Note: every value here is a machine-learned estimate of the named method's result; none was calculated or measured. Some random noise has been added.

For Mg(0001) on NbC(001) (rock salt structure) with 2.7 atoms/nm² of F between them (remark: not checked against measurements), surrogate r2SCAN gives the work of separation after relaxation as 1.2 J/m2.
The table lists the surrogate r2SCAN+rVV10 relaxed separation work for the interface between Pd(111) and CrB-type VB(111) containing a sheet density of 9.5e14 C atoms per cm² (remark: this method has passed no lab check, and failed one on pairs that react) as 2.8 J/m2.
Within the surrogate r2SCAN approximation, the work of separation (relaxed, with the impurity staying on whichever surface gives the lower energy) for the Au(111)/O-ended delafossite-type PtCoO2(0001) junction incorporating B at 1/4 monolayer coverage (remark: not checked against measurements) takes the value 1.09 J/m2.
If you need the impurity-modified work of separation for the In(101)/cubic perovskite-type SrMoO3(110) stack with 10.8 atoms/nm² of Cr between the layers (remark: this method has passed no lab check, and failed one on pairs that react), surrogate r2SCAN+rVV10 gives about 2.47 J/m2.
Note that the surrogate r2SCAN film-substrate work of separation (including relaxation, with the impurity remaining on the surface where it is more stable) for Pd(111) on NbN(001) (rock salt structure) with 6.2 H atoms per square nanometre trapped beneath the film (remark: not checked against measurements) is about 1.6 J/m2.
Question: For the CuZn(110)/rhombohedral MoB2-type MoB2(01-12) boundary decorated with 1.3e15 H atoms per square centimetre (remark: this method has passed no lab check, and failed one on pairs that react), what is the relaxed separation energy per unit area in surrogate r2SCAN+rVV10? Answer: about 1.2 J/m2.
The surrogate r2SCAN film-substrate work of separation (including relaxation, with the impurity remaining on the surface where it is more stable) for the Cu(111)/MgB2(10-11) (aluminium diboride structure) interface with an amount of Cl equivalent to 1/4 ML (remark: not checked against measurements) is about 0.05 J/m².
In the surrogate r2SCAN description of TaN-ended TaN(11-21) (ε-TaN structure) covered first with B at a dose of 3.8e14 cm^-2 and then with Re(0001) (remark: not checked against measurements), the film-substrate work of separation (including relaxation, with the impurity remaining on the surface where it is more stable) is about 3.6 J/m2.
In the case of Ni(001) on Pd-ended delafossite-type PdCoO2(0001) with H impurities at 2.1e14 cm⁻² trapped beneath the film (remark: not checked against measurements), the relaxed film-substrate work of separation from surrogate r2SCAN is about 4.24 J/m2.
The short answer is that the surrogate r2SCAN+rVV10 relaxed separation work for a film of Rh(001) on spinel-type ZnAl2O4(001) with H impurities at 9.2e14 cm⁻² at the interface (remark: this method failed a lab check: a work of adhesion's change between two substrates) is about 1.02 J/m2.
For the relaxed work of separation (impurity left on the energetically preferred surface) of the Pd(111)/delafossite-type PtCoO2(11-20) stack with 2/3 ML of H between the layers (remark: this method has passed no lab check, and failed one on pairs that react), surrogate r2SCAN+rVV10 yields 2.0 J/m2.
Going by surrogate r2SCAN, the separation energy per unit area (after relaxation, impurity kept on the side that minimizes the energy) for W(110) in contact with B-ended Mo2B(001) (CuAl2 structure) across an interface containing an amount of B equivalent to 0.44 ML (remark: not checked against measurements) should be about 4.7 J/m2.
Method: surrogate r2SCAN+rVV10; property: work of adhesion (energy per area to part the interface into relaxed surfaces, leaving the impurity where the energy is lower); structure: Pb(111) bonded to V-ended 211 MAX-type V2AlC(0001) with 5.4e14 H atoms per square centimetre in between (remark: this method has passed no lab check, and failed one on pairs that react); value: about 2.0 J/m2.
Applied to the Pt(111)/SrMoO4(001) (scheelite structure) interface after the addition of Si at 3.4 atoms per nm² (remark: not checked against measurements), surrogate r2SCAN gives the relaxed separation energy per unit area as 0.83 J/m2.
System: the Sb(0001)/wurtzite-type ZnO(10-10) boundary decorated with Cr at an areal density of 10.9 nm^-2 (remark: not checked against measurements); functional: surrogate r2SCAN; relaxed separation work (lower of the values for leaving the impurity on the film or on the substrate): about 1.3 J/m².
Applied to the W(110)/C-ended ζ-Fe2N-type W2C(110) boundary decorated with N at 4.4 atoms per nm² (remark: not checked against measurements), surrogate r2SCAN gives the relaxed film-substrate work of separation as 2.9 J/m².
For the Sn(100)/ZnO(10-10) (wurtzite structure) boundary decorated with a sheet density of 1.1e15 Mn atoms per cm² (remark: not checked against measurements), we find the surrogate r2SCAN relaxed interfacial work of separation to be 0.9 J/m².
